## a-SiO2/(Mo,Pr)Ox/a-HfO2 (Mo:Pr = 75:25 in the interlayer)
ML-DFT (r2SCAN) results
remark: a learned potential made the glass; this method failed a lab check; the HfO2 is largely crystalline
Vth change: -0.357 V

## Pb4Ge3TiO12 (space group Pc, no. 7)
ML-DFT (r2SCAN) results
high-frequency dielectric constant ε∞ (r2SCAN): 4.70

## Nb2CTeS (space group P3m1, no. 156)
ML-r²SCAN+rVV10 results
average linear thermal expansion coefficient at 300 K: 8.7 ppm/°C

## Sr4Ca2AlCdO7 (space group C2/m, no. 12)
ML-DFT (r2SCAN) results
unscreened plasma frequency: 2.05 eV

## Na2HI (space group P4/nmm)
ML-DFT (r2SCAN) results
hole effective mass: 2.25 m_0

## P42/mnm MgF2(110) on R-3m LaCuO2(11-20)
ML-r²SCAN+rVV10 results
remark: this method failed a lab check
work of separation per unit area: 0.75 J m⁻²

## LaAlO3–La0.5Y0.5Ga0.5Sc0.5O3 heterointerface (substrate: SrTiO3(001))
an ML model of a dielectric-dependent hybrid + SOC results
remark: this method failed a lab check
valence-band edge of LaAlO3 above that of La0.5Y0.5Ga0.5Sc0.5O3: 0.13 eV

## Zn0.375Cd0.625Se/In0.1875Al0.3125Ga0.5As0.875Sb0.125 on Cd0.625Mg0.375S(110)
ML-HSE06 + SOC results
remark: this method failed a lab check
valence-band edge of Zn0.375Cd0.625Se above that of In0.1875Al0.3125Ga0.5As0.875Sb0.125: -0.86 eV